{"formula": "C6H6NO6P", "sg": "P21", "xc": "ML-r²SCAN+rVV10", "electron effective mass [m0]": 6.5}
{"formula": "U3Tl4Cu6GeI24", "sg": "P1", "xc": "ML-r²SCAN+rVV10", "electron effective mass [m0]": 12.2}
{"formula": "Tl2CeAsS3Cl2", "sg": "Pnma", "xc": "ML-r²SCAN+rVV10", "electron effective mass [m0]": 6.3}
{"formula": "Cs3Au3As2", "sg": "R-3m", "xc": "ML-r²SCAN+rVV10", "electron effective mass [m0]": 0.35}